These calculated values have been blurred a little, so none is exact.

As for diffusion of N-site S via N vacancies in Si3N4 (P63/m, no. 176, β-phase, q=+2), the energy barrier for three-dimensional migration with approximate HSE06 hybrid DFT comes out at about 5.1 eV.
Going by approximate HSE06 hybrid DFT, the energy barrier for three-dimensional migration for Ga migration by the vacancy mechanism in Y2O3 (Ia-3, bixbyite, on Y's site, paired with a vacancy of Y, charge -3) should be 2.17 eV.
Question: For Ta_i diffusion in Al2O3 (R-3c, no. 167, corundum, q=+5) (remark: 1 of the search's elastic bands or relaxations gave no result, which could hide a lower path; In r2SCAN a form with the displaced host atom further from the guest, or the host further rearranged, lies up to 0.3 eV below the lowest compact form), what is the E_mig along [0 0 1] in approximate HSE06 hybrid DFT? Answer: 5.1 eV.
The energy barrier for three-dimensional migration obtained with approximate HSE06 hybrid DFT for S_i diffusion in CaF2 (Fm-3m, no. 225, fluorite-type, q=+2) is 1.2 eV.
Approximate HSE06 hybrid DFT energy barrier for migration within the (0 0 1) plane for Ni_i diffusion in AlN (P63mc, no. 186, wurtzite, q=0): 0.67 eV.
This section concerns S migration by the interstitial mechanism in HfO2 (P21/c, monoclinic, charge +2), whose energy barrier for migration within the (1 0 0) plane in approximate r2SCAN meta-GGA is about 2.6 eV.
In the approximate r2SCAN meta-GGA description of diffusion of Co-site Ge via Co vacancies in Co (P63/mmc, no. 194, hcp), the energy barrier for three-dimensional migration is 0.31 eV.
The approximate HSE06 hybrid DFT prediction for the E_mig along [0 0 1] of Cr_i diffusion in Si2N2O (Cmc21, no. 36, orthorhombic, q=+1, unpaired electrons: 5) is 0.1 eV.
With approximate HSE06 hybrid DFT, the energy barrier for three-dimensional migration for Si_i diffusion in CaF2 (Fm-3m, no. 225, fluorite-type, q=+4) (remark: 8 of the search's elastic bands or relaxations gave no result, which could hide a lower path; r2SCAN's barrier changed by -0.53 eV from the smaller supercell to the larger, so it may not be converged in the cell's size; Not every hop of the path was converged in the final supercell; The lowest form's or the saddle's largest moves, in the smaller cell and then in HSE06, add up to over 0.8 Å, so HSE06's value is less sure) is 1.76 eV.
In approximate r2SCAN meta-GGA, the energy barrier for three-dimensional migration associated with O_i diffusion in CdTe (F-43m, no. 216, zinc-blende, q=0) is 1.30 eV.
For diffusion of Ta-site Cr via Ta vacancies in TaC (Fm-3m, no. 225, rock-salt) (remark: The lowest form has the vacancy as far from the guest as the definition allows, so they may repel, and be kept together only by the definition), approximate r2SCAN meta-GGA gives the energy barrier for three-dimensional migration as about 5.28 eV.
